* ZrTi₃O₈ (P1̄, No. 2), Zr self-interstitial (Zrᵢ), in the growth regime where the defect forms most readily: ML-r2SCAN with HSE06 band edges (remark: further charges may be stable) formation energy with Fermi level in mid gap -0.52 eV
* Hf5Sn7O24 (Pmmm), Br on Sn's site, in the growth that favours it most: ML-r2SCAN with HSE06 band edges (remark: further charges may be stable) formation energy with Fermi level in mid gap 4.89 eV
* TeO₃ (P2₁/c, No. 14), interstitial H (Hᵢ), in the growth regime where the defect forms most readily: ML-r2SCAN with HSE06 band edges (remark: further charges may be stable) formation energy with Fermi level in mid gap -0.54 eV
* GaAgP₂Se₆ (P3̄1c, No. 163), Br incorporated on the Se sublattice (BrSe), in the growth regime where the defect forms most readily: ML-r2SCAN+rVV10 with HSE06 band edges (remark: further charges may be stable) formation energy with Fermi level in mid gap 1.15 eV
* Mg2Cd3TeSe4 (I-4m2), Br on Se's site, in the growth that favours it most: ML-r2SCAN+rVV10 with HSE06 band edges (remark: further charges may be stable) formation energy with Fermi level in mid gap 0.18 eV
* BeO (Fm-3m), interstitial O, in the growth that favours it most: ML-r2SCAN with HSE06 band edges (remark: further charges may be stable) formation energy with Fermi level in mid gap 4.64 eV
* orthorhombic Ca₂Ge, N incorporated on the Ge sublattice (NGe), in the growth regime where the defect forms most readily: ML-r2SCAN with HSE06 band edges (remark: further charges may be stable) formation energy with Fermi level in mid gap 1.27 eV
* Ti₃Ba₄O₁₀ (Fmm2, No. 42), interstitial H (Hᵢ): an ML model of the study of a defect (r2SCAN, against HSE06's band edges) (remark: further charges may be stable) defect's formation energy in mid-gap, under the growth that favours it 0.36 eV
* ZnSe (P63mc), Sn on Se's site, in the growth that favours it most: ML-r2SCAN with HSE06 band edges (remark: further charges may be stable) formation energy with Fermi level in mid gap 2.68 eV
* NaGeB₆ (P3̄, No. 147), Na self-interstitial (Naᵢ), in the growth regime where the defect forms most readily: ML-r2SCAN with HSE06 band edges (remark: further charges may be stable) formation energy with Fermi level in mid gap 1.36 eV
* Be2GeSiP4 (I-4), Sn on P's site, in the growth that favours it most: ML-r2SCAN with HSE06 band edges (remark: further charges may be stable) formation energy with Fermi level in mid gap 2.11 eV
* Cd3Te2S (P3m1), Na on Cd's site: an ML model of the study of a defect (r2SCAN+rVV10, against HSE06's band edges) (remark: further charges may be stable) defect's formation energy in mid-gap, under the growth that favours it 0.58 eV
* TiBaO₃ (R3m, No. 160), interstitial Na (Naᵢ): an ML model of the study of a defect (r2SCAN, against HSE06's band edges, with one trapped carrier's self-interaction removed) (remark: further charges may be stable) defect's formation energy in mid-gap, under the growth that favours it 2.02 eV
* SnK₂Se₂ (P2₁/c, No. 14), Mn incorporated on the Sn sublattice (MnSn): an ML model of the study of a defect (r2SCAN+rVV10, against HSE06's band edges, with one trapped carrier's self-interaction removed) (remark: further charges may be stable) defect's formation energy in mid-gap, under the growth that favours it 0.64 eV
* aragonite-type PrBO₃, Si incorporated on the B sublattice (SiB), in the growth regime where the defect forms most readily: ML-r2SCAN with HSE06 band edges (remark: further charges may be stable) formation energy with Fermi level in mid gap 2.00 eV
* HfS₂ (P3̄m1, No. 164), Nb incorporated on the Hf sublattice (NbHf), in the growth regime where the defect forms most readily: ML-r2SCAN+rVV10 with HSE06 band edges (remark: further charges may be stable) formation energy with Fermi level in mid gap 0.68 eV
* Cu3NbSe2S2 (Cmm2), Co on Nb's site, in the growth that favours it most: ML-r2SCAN with HSE06 band edges (remark: further charges may be stable) formation energy with Fermi level in mid gap 0.69 eV
* NbBiO₄ (P1̄, No. 2), interstitial C (Cᵢ): an ML model of the study of a defect (r2SCAN, against HSE06's band edges) (remark: further charges may be stable) defect's formation energy in mid-gap, under the growth that favours it 1.38 eV
* wurtz-stannite Ag$_2$CdSiS$_4$, Er substituting for Ag: an ML model of the study of a defect (r2SCAN, against HSE06's band edges) (remark: further charges may be stable) defect's formation energy in mid-gap, under the growth that favours it 2.13 eV
* InAgS₂ (I4̄2d, No. 122), In self-interstitial (Inᵢ), in the growth regime where the defect forms most readily: ML-r2SCAN with HSE06 band edges (remark: further charges may be stable) formation energy with Fermi level in mid gap 2.21 eV
* TiK₂O₃ (Cmcm, No. 63), Fe incorporated on the Ti sublattice (FeTi), in the growth regime where the defect forms most readily: ML-r2SCAN with HSE06 band edges (remark: further charges may be stable) formation energy with Fermi level in mid gap 0.52 eV
* BaMg(CO3)2 (R-3c), Na on Ba's site, in the growth that favours it most: ML-r2SCAN with HSE06 band edges (remark: further charges may be stable) formation energy with Fermi level in mid gap -0.72 eV
* SmOF (R3̄m, No. 166), Ir incorporated on the Sm sublattice (IrSm), in the growth regime where the defect forms most readily: ML-r2SCAN with HSE06 band edges (remark: further charges may be stable) formation energy with Fermi level in mid gap 2.63 eV
* Y2SeS2 (Immm), Y vacancy, in the growth that favours it most: ML-r2SCAN with HSE06 band edges (remark: further charges may be stable) formation energy with Fermi level in mid gap 2.72 eV